Machine-learning estimates, not calculations

{"compound": "zinc-blende ZnSe", "space_group": "F-43m", "system": "P on Zn's site next to interstitial Cr", "method": "ML-HSE06", "binding energy (positive if they attract) (P_Zn(+1) + Cr_i(0) → P_Zn–Cr_i(+1)) [eV]": 0.86}
{"compound": "3C-silicon carbide", "space_group": "F-43m, #216", "system": "defect pair of silicon-site magnesium and the lithium interstitial", "method": "ML-estimated HSE06", "binding energy (positive if they attract) (Mg_Si(-1) + Li_i(+1) → Mg_Si–Li_i(0)) [eV]": 1}
{"compound": "alpha-quartz SiO2", "space_group": "P3221", "system": "B on Si's site next to Hf on Si's site", "method": "surrogate HSE06", "binding energy (positive if they attract) (B_Si(+1) + Hf_Si(0) → B_Si–Hf_Si(+1)) [eV]": 0.59}
{"compound": "wurtzite zinc oxide", "system": "defect pair of the potassium interstitial and the lithium interstitial", "method": "ML-estimated HSE06", "binding energy (positive if they attract) (Fermi level at the conduction band's bottom) [eV]": -0.33}
{"compound": "wurtzite aluminum nitride", "system": "defect pair of nitrogen-site oxygen and nitrogen-site oxygen", "method": "estimated HSE06", "binding energy (positive if they attract) (Fermi level at mid-gap) [eV]": -0.59}
{"compound": "diamond-cubic Ge", "space_group": "Fd-3m", "system": "Be on Ge's site next to Zn on Ge's site", "method": "estimated HSE06", "binding energy (positive if they attract) (Be_Ge(-2) + Zn_Ge(-2) + h⁺ → Be_Ge–Zn_Ge(-3)) [eV]": -0.82}
{"compound": "monoclinic hafnia", "space_group": "P21/c, #14", "system": "defect pair of hafnium-site lanthanum and a hafnium vacancy defect", "method": "ML-predicted HSE06", "binding energy (positive if they attract) (Fermi level at the host's own trapped hole's level) [eV]": 0.36}
{"compound": "anatase titanium dioxide", "space_group": "I41/amd, #141", "system": "defect pair of titanium-site tantalum and the nitrogen interstitial", "method": "ML-HSE06", "binding energy (positive if they attract) (Ta_Ti(+1) + N_i(0) → Ta_Ti–N_i(+1)) [eV]": 0.01}
{"compound": "ceria (cerium dioxide)", "space_group": "Fm-3m, #225", "system": "defect pair of cerium-site tin and the chromium interstitial", "method": "surrogate HSE06", "binding energy (positive if they attract) (Sn_Ce(0) + Cr_i(+3) → Sn_Ce–Cr_i(+3)) [eV]": 0.68}
{"compound": "molybdenite (molybdenum disulphide)", "space_group": "P63/mmc, #194", "system": "defect pair of molybdenum-site gallium and molybdenum-site hafnium", "method": "surrogate HSE06", "binding energy (positive if they attract) (Ga_Mo(0) + Hf_Mo(0) → Ga_Mo–Hf_Mo(0)) [eV]": 0.42}
{"compound": "zinc-blende AlAs", "space_group": "F-43m", "system": "Be on Al's site next to Sn on Al's site", "method": "estimated HSE06", "binding energy (positive if they attract) (between neutral defects) [eV]": 2.48}
{"compound": "zinc-blende GaP", "space_group": "F-43m", "system": "Ag on Ga's site next to interstitial Fe", "method": "estimated HSE06", "binding energy (positive if they attract) (Ag_Ga(-1) + Fe_i(+1) → Ag_Ga–Fe_i(0)) [eV]": 0.85}
{"compound": "BN (boron nitride)", "space_group": "F-43m, #216", "system": "defect pair of boron-site calcium and boron-site titanium", "method": "estimated HSE06", "binding energy (positive if they attract) (between neutral defects) [eV]": 3.91}
{"compound": "alpha-tin monoxide", "space_group": "P4/nmm, #129", "system": "defect pair of tin-site beryllium and an oxygen vacancy defect", "method": "estimated HSE06", "binding energy (positive if they attract) (between neutral defects) [eV]": 0.84}
{"compound": "cubic indium(III) oxide", "system": "defect pair of indium-site aluminum and indium-site calcium", "method": "estimated HSE06", "binding energy (positive if they attract) (Al_In(+1) + Ca_In(0) → Al_In–Ca_In(+1)) [eV]": 0.53}
{"compound": "β-Ga2O3", "space_group": "C2/m", "system": "In on Ga's site next to Si on O's site", "method": "ML-HSE06", "binding energy (positive if they attract) (In_Ga(0) + Si_O(-2) → In_Ga–Si_O(-2)) [eV]": 0.07}
{"compound": "wurtzite gallium nitride", "space_group": "P63mc, #186", "system": "defect pair of gallium-site niobium and gallium-site phosphorus", "method": "ML-HSE06", "binding energy (positive if they attract) (Nb_Ga(0) + P_Ga(0) → Nb_Ga–P_Ga(0)) [eV]": 0.79}
{"compound": "theta-Al2O3", "space_group": "C2/m", "system": "Re on Al's site next to interstitial Ni", "method": "ML-HSE06", "binding energy (positive if they attract) (Re_Al(-1) + Ni_i(0) → Re_Al–Ni_i(-1)) [eV]": 0.88}
{"compound": "monoclinic ZrO2", "space_group": "P21/c", "system": "interstitial Ni next to interstitial O", "method": "ML-estimated HSE06", "binding energy (positive if they attract) (Ni_i(+2) + O_i(-2) → Ni_i–O_i(0)) [eV]": 1.4}
{"compound": "MgO (magnesium oxide)", "space_group": "Fm-3m, #225", "system": "defect pair of oxygen-site phosphorus and the chlorine interstitial", "method": "surrogate HSE06", "binding energy (positive if they attract) (P_O(+1) + Cl_i(+1) → P_O–Cl_i(+2)) [eV]": 1.12}
{"compound": "tetragonal STO", "space_group": "I4/mcm, #140", "system": "defect pair of oxygen-site chlorine and oxygen-site fluorine", "method": "ML-predicted HSE06", "binding energy (positive if they attract) (between neutral defects) [eV]": -0.09}
{"compound": "alpha-quartz germania", "space_group": "P3121, #152", "system": "defect pair of germanium-site titanium and the hydrogen interstitial", "method": "ML-predicted HSE06", "binding energy (positive if they attract) (Ti_Ge(0) + H_i(+1) → Ti_Ge–H_i(+1)) [eV]": 0.15}
{"compound": "sinoite (disilicon dinitride oxide)", "system": "defect pair of oxygen-site iodine and silicon-site phosphorus", "method": "ML-estimated HSE06", "binding energy (positive if they attract) (I_O(+1) + P_Si(+1) → I_O–P_Si(+2)) [eV]": -0.6}
{"compound": "A-type lanthana", "system": "defect pair of lanthanum-site strontium and the carbon interstitial", "method": "ML-HSE06", "binding energy (positive if they attract) (Sr_La(-1) + C_i(0) → Sr_La–C_i(-1)) [eV]": 0.26}